These notes report only estimates from a machine-learned model of what the named methods would give, not calculations or measurements. Some random noise has been added.

Note on the CuAu(101)/lanthanum aluminate (10$\bar{1}$0) boundary decorated with F at 9.3 atoms per nm² (remark: not checked against measurements): separation energy per unit area (after relaxation, impurity kept on the side that minimizes the energy) with surrogate r²SCAN is 1.3 J/m2.
Going by surrogate r²SCAN, the bulk-to-interface segregation energy for an interstitial Li atom placed at the iron germanide-on-germanium(001) interface (remark: an idealized interface) should be about -1.00 eV.
Applied to the (H_i–S_i) defect complex in anatase titanium dioxide (I41/amd), surrogate HSE gives the binding energy (positive if they attract) (between neutral defects) as 2.4 eV.
Using surrogate r²SCAN, we find that the impurity-modified work of separation for an interface holding F at a dose of 1.1e15 cm^-2 between tungsten(110) and polar orthorhombic hafnia-type zirconia(110) (remark: not checked against measurements) is 0.8 J/m2.
The entry for an interface between V$_{3}$Pd (relaxed from COD 1523039) and silicon(110) containing substitutional B on the Si site (remark: an idealized interface) records the surrogate r²SCAN best-site segregation energy as -0.72 eV.
Result for W on Sn's site next to interstitial S in alpha-SnO (P4/nmm), surrogate HSE level, binding energy Eb for neutral defects (positive = bound): 2.92 eV.
The value we adopt for the surrogate HSE binding energy (positive if they attract) (between neutral defects) of As on Si's site next to Nb on Si's site in diamond cubic Si (Fd-3m) is 0.8 eV.
For the Te–Fe complex (Te(O)–Fe(i)) in monoclinic Ga2O3, the binding energy (positive if they attract) (between neutral defects) expected from surrogate HSE is about -1.2 eV.
The predicted work of adhesion (energy per area to part the interface into relaxed surfaces, leaving the impurity where the energy is lower) for gold(111) on niobium carbide (110) with N impurities at 1.0e15 cm⁻² where the two meet (remark: this method has passed no lab check, and failed one on pairs that react), using surrogate r2SCAN+rVV10, is about 0.3 J/m2.
The table lists the surrogate HSE defect-pair binding energy (all species neutral, positive for attraction) for the Br-on-S substitution in the first coordination shell of a single Cr adatom in molybdenum disulfide monolayer as 2.5 eV.
For a defect pair of a Fe interstitial defect and a Mo interstitial defect in cubic scandium(III) oxide, surrogate HSE gives the binding energy (positive if they attract) (between neutral defects) as about 0.13 eV.
The segregation energy per dopant atom obtained with surrogate r²SCAN for an extra Pd atom between lattice sites at an interface site in the magnesium/silicon(001) stack (remark: an idealized interface) is about -1.9 eV.
The surrogate HSE binding energy (positive if they attract) (between neutral defects) for a nearest-neighbor Sc(Ge)–Wᵢ pair in zinc-blende GeSi (#216, compositionally ordered alloy) is about 1.9 eV.
Note that the surrogate HSE interstitial binding energy (relative to the existing neutral cluster and a distant neutral interstitial, positive if bound) for an extra Hf atom between lattice sites added to the In3V complex in silicon is 1.4 eV.
Entry for a Pt substitutional paired with Ag at an interstitial site in diamond-cubic germanium: surrogate HSE binding energy of the complex for neutral defects (positive means attraction) = about 1.48 eV.
Method: surrogate r2SCAN+rVV10; property: relaxed work of separation (cost per unit area of detaching the film, with the impurity on the more favourable face); structure: titanium nitride (001) in contact with vanadium monoboride (111) across an interface containing 3.8 N atoms per square nanometre (remark: this method has passed no lab check, and failed one on pairs that react); value: 1.2 J/m2.
The relaxed separation work obtained with surrogate r2SCAN+rVV10 for lanthanum(111) on Hf-ended strontium hafnate (010) with 11.3 atoms/nm² of B trapped beneath the film (remark: this method failed a lab check: a work of adhesion's change between two substrates) is 0.8 J/m2.
